# Approximate values from a learned model for real and hypothetical materials (not simulated directly)

Q: What does ML-r²SCAN give for Mg6 Os1 Pd9 Ti1 (space group Imm2)?
A: The energy of formation is -0.53 eV/atom.

Q: What does ML-r²SCAN+rVV10 give for Cd2 Eu5 F1 Sb5 (space group Cmcm)?
A: The energy of formation is -1.39 eV/atom.